Surrogate-model predictions

At the ML-estimated r2SCAN+rVV10 level, P63/mmc C(0001) on P-3m1 BaMg2Sb2(0001) (remark: this method failed a lab check: work of separation) shows a work of separation of 0.3 J/m^2.
At the ML-estimated r2SCAN+rVV10 level, cubic VH2(111) on a cubic ZrB12(111) substrate shows a work of separation of 4.8 J/m^2.
At the ML-estimated r2SCAN+rVV10 level, orthorhombic K2PtS2(011) on a wurtzite CuI(10-10) substrate shows a work of separation of 0.3 J/m^2.
At the ML-estimated r2SCAN+rVV10 level, A15 Nb3Au(111) on a hexagonal ZnS(0001)B substrate (remark: this method failed a lab check: work of separation) shows a work of separation of 2.5 J/m^2.